Estimates, from a fitted model

# ML-estimated energy of formation [eV/atom]; ML-estimated highest optical mode frequency [cm^-1]; ML-estimated volume per atom [Å³]; ML-estimated bulk modulus B [GPa]
Ag2GeH6 is 0.19, 2200, 11.12, 25.7
Be3FeI3Cl6 is -1.23, 610, 26.7, 16.2
HfAlFe₂ is -0.35, 330, 13.87, 171
Ti₃P₃RuW₃ is -0.79, 450, 14.15, 240
Cd₂O₄Si₀.₉₄Ge₀.₀₆ is -2.13, 930, 12.49, 124
Co₀.₆₇Se₁.₉₆O₀.₀₄ is -0.34, 330, 18.77, 81
K₂SnTeO₆ is -1.80, 790, 13.00, 128
NiH₂ is 0.01, 1200, 5.85, 144
ScPt₁₂ is -0.24, 210, 15.41, 260
SbH₃O₄ is -1.28, 3000, 8.86, 57
MgSr(CO₃)₂ is -2.43, 1500, 11.31, 83
RbBiCl4 is -1.46, 260, 30.7, 15.6
ClO₃ is -0.12, 1300, 15.25, 10.4
Ni₄Se is -0.12, 270, 12.14, 156
Sn₂Os is -0.01, 200, 20.1, 138
Cu₀.₈Mn₁.₂O₂ is -1.56, 560, 10.99, 112